Surrogate-model predictions (not first-principles results):

Cu3 La4 Te1 (Pmmm, orthorhombic); ML-r2SCAN+rVV10; interband ε2 (2 eV): 11.7
Al2 Mn1 O4 (Pnma, orthorhombic); ML-r2SCAN+U shifted to the HSE06 gap; refractive index at 589 nm (along c): 1.82